Machine-learning estimates, not calculations

At the estimated HSE06 hybrid DFT level, a defect pair of Be incorporated on the Zr sublattice and Na incorporated on the Zr sublattice in m-ZrO$_2$ shows a binding energy (positive if they attract) (between neutral defects) of 2.29 eV.

At the ML-estimated r2SCAN meta-GGA level, interstitial Zr (Zr$_\text{i}$) diffusion in TiO$_2$ [P4$_2$/mnm] (rutile, q=+2) shows a migration barrier of 1.71 eV.

At the surrogate HSE06 hybrid DFT level, a defect pair of Cl incorporated on the S sublattice and Ga incorporated on the Zn sublattice in zinc-blende ZnS shows a binding energy (positive if they attract) (Cl_S(+1) + Ga_Zn(+1) → Cl_S–Ga_Zn(+2)) of -0.53 eV.

According to estimated r2SCAN meta-GGA, Sn migration by the interstitial mechanism in Ge [Fd-3m] (diamond-cubic, charge +1) has a migration barrier of 1.02 eV.

According to ML-estimated HSE06 hybrid DFT, a defect pair of Ga incorporated on the La sublattice and an O vacancy defect in hexagonal La$_2$O$_3$ has a binding energy (positive if they attract) (Ga_La(-2) + v_O(+1) → Ga_La–v_O(-1)) of 0.91 eV.

According to ML-HSE06 hybrid DFT, a defect pair of Ca incorporated on the Hf sublattice and Mg incorporated on the Zr sublattice in HfZrO$_4$ [Pc] (ordered alloy structure) has a binding energy (positive if they attract) (Ca_Hf(0) + Mg_Zr(-1) → Ca_Hf–Mg_Zr(-1)) of 1.08 eV.

At the ML-predicted HSE06 hybrid DFT level, Al on Sn's site next to Ti on Sn's site in rutile SnO2 [P42/mnm] shows a binding energy (positive if they attract) (Al_Sn(0) + Ti_Sn(0) → Al_Sn–Ti_Sn(0)) of 0.26 eV.

At the ML-predicted HSE06 hybrid DFT level, a defect pair of In incorporated on the Hf sublattice and interstitial O in monoclinic HfO$_2$ [P2$_1$/c] (remark: shallow levels aren't counted) shows a transition level below conduction band (+1/0) of 4.44 eV.

At the ML-HSE06 hybrid DFT level, a defect pair of Ag incorporated on the C sublattice and the Co interstitial in 4H-SiC shows a binding energy (positive if they attract) (between neutral defects) of 2.92 eV.

According to ML-estimated HSE06 hybrid DFT, a defect pair of Fe incorporated on the Y sublattice and the Co interstitial in cubic Y$_2$O$_3$ has a binding energy (positive if they attract) (Fe_Y(-2) + Co_i(-1) → Fe_Y–Co_i(-3)) of 0.63 eV.

At the ML-estimated HSE06 hybrid DFT level, a defect pair of a Ge vacancy defect and the Cr interstitial in zinc-blende SiGe (ordered alloy structure) shows a binding energy (positive if they attract) (v_Ge(-2) + Cr_i(+1) → v_Ge–Cr_i(-1)) of 2.82 eV.

At the ML-predicted HSE06 hybrid DFT level, Ta on Al's site next to interstitial Cu in theta-Al2O3 [C2/m] (remark: shallow levels aren't counted) shows a transition level above valence band (+4/+3) of 1.38 eV.